Machine-learning estimates, not calculations

Q: What does estimated HSE06 give for the W-on-Hf substitution as a nearest neighbour of the Hf interstitial in polar orthorhombic HfO2?
A: The binding energy (positive if they attract) (W_Hf(-4) + Hf_i(-2) → W_Hf–Hf_i(-6)) is 1.32 eV.